Learned estimates of DFT results (not calculations)

At the ML-r2SCAN+rVV10 level, trigonal CaCd$_2$P$_2$(0001) on top of tetragonal Bi$_2$O$_2$Se(112), lattice match 2 shows an interface dipole potential of 0.05 eV.
At the ML-r2SCAN+rVV10 level, hexagonal Cs$_6$Na$_3$GaSb$_4$ (P6$_3$/mmc) shows a F$_{vib}$(1000 K) of -584 meV atom⁻¹.
At the ML-r2SCAN meta-GGA level, PdAuGa (P-62m) shows a 12 component of the elastic stiffness tensor in Voigt notation of 132 GPa.
According to ML-r2SCAN meta-GGA, orthorhombic Zr$_3$PdPt$_2$InMg$_2$ (Amm2) has an optical dielectric constant (real part, 633 nm) of -0.6.